Estimates, from a fitted model

# ML-estimated atomic volume Ω [Å³]; ML-estimated Debye temperature [K]; ML-estimated hardness [gigapascals]; ML-estimated bulk modulus [GPa]; ML-estimated highest Raman-active frequency [cm⁻¹]
Zr2Rb3Se18V5 27.6, 160, 1.82, 19.0, 359
Cl5SbS5 28.2, 150, 0.54, 9.0, 520
CsTb2CuSe4 (cesium terbium copper selenide) 27.2, 210, 2.26, 47.1, 203
Mg8H6N14O 11.18, 480, 2.86, 40.3, 3502
ReH4S4N 16.23, 200, 1.20, 12.9, 2411
Li2Eu1.334Dy0.116Ta3O10 12.12, 420, 8.4, 132, 848
ScB4Rh3 10.45, 540, 15.6, 250, 721
Rb0.05K2.95Fe2 intermetallic 40.6, 140, 0.66, 11.3, 284
Be0.25Ca0.75 intermetallic 34.2, 280, 0.86, 23.7, 307
Nd2MoW2O10 12.85, 390, 7.8, 132, 838
CuNi5 intermetallic 11.03, 440, 1.61, 176, 299
TmInPt2 intermetallic 19.24, 210, 4.30, 134, 183
Cu2BaB2O6 12.83, 330, 6.0, 55, 1330
Na3H24RuCl6O12 11.07, 320, 1.06, 20.6, 3088
Mn7P4Cl2O16 12.73, 460, 4.07, 96, 1094
ZnGeGa2O6 11.08, 490, 9.7, 141, 825